## orthorhombic AuLaPt (#44), (101) facet
ML-r²SCAN results
work function Φ: 3.4 eV

## trigonal CNb2 (#164), (01-11) facet
ML-r²SCAN results
work function Φ: 4.3 eV